AlCr/a-SiO₂ interface by ML-r²SCAN (remark: a learned potential made the glass; this method failed a lab check) → effective work function 3.89 eV
monoclinic lithium metatantalate (space group C2/m), antisite Li on the Ta sublattice (Li_Ta) by ML-r2SCAN with HSE06 band edges (remark: further charges may be stable) → transition level above valence band (+1/0) 1.64 eV
CsPbCl₃(100) on top of RuP₂(010) by ML-r2SCAN+rVV10 with HSE06 band edges → valence offset (film less substrate) 0.28 eV
MnBi(101̄0)/ScTaO₄(111̄) interface by ML-r2SCAN+rVV10 with HSE06 band edges (remark: this method failed a lab check) → electron barrier 1.39 eV
glassy As₂₇Ge₂₁Te₅₂ by ML-r2SCAN with HSE06's shift (remark: a learned potential made the glass; this method failed a lab check) → estimated Tauc gap 0.65 eV
rhombohedral elemental antimony (space group R3̄m), dilute Sn dopant by ML-r2SCAN+rVV10 → heat of solution from its element 0.05 eV
orthorhombic Mg₂Al₂C (space group Immm) by ML-r²SCAN → bulk modulus 78 GPa
Fe(110) bonded to Ta-terminated Ta₂B(001) by ML-r2SCAN+rVV10 (remark: this method failed a lab check) → work of separation 4.98 J/m²
LaScO3/Y0.5Bi0.5Sc0.25Lu0.75O3 on BaZr0.75Sn0.25O3(001) by an ML model of a dielectric-dependent hybrid + spin-orbit coupling (remark: this method failed a lab check) → hole barrier from the first layer into the second -0.82 eV
triclinic MgGa₂GeO₆ (space group P1̄) by ML-HSE06 with spin-orbit coupling where it matters, over all directions → electron effective mass 0.33 electron masses
amorphous SiO2/HfO2 with an oxide layer of 50% Ca and 50% Gd by ML-r²SCAN (remark: a learned potential made the glass; this method failed a lab check; the HfO2 is largely crystalline) → threshold shift -0.694 V
fcc gold, dilute Rh dopant by ML-r²SCAN → heat of solution from its element 0.53 eV
AuPt/a-Al₂O₃ interface, interfacial oxygen 4.5 nm⁻² by ML-r²SCAN (remark: a learned potential made the glass; this method failed a lab check) → effective work function 6.38 eV
Pd2AuAl (space group P4/mmm) by ML-r²SCAN → shear modulus 57 GPa
monoclinic K₂InYTe₄ (space group P2/m) by ML-r2SCAN+rVV10 → formation energy -1.20 eV per atom
MnGeRu (space group P4/nmm), (102) surface by ML-r²SCAN → adsorption energy of O by r2SCAN -0.40 eV